A fitted model's guesses for materials that may not exist (not simulated directly):

At the ML-r2SCAN+U and HSE06 level, LuCrFe15Se3O16 (P1) shows a low-frequency dielectric constant of 12.5.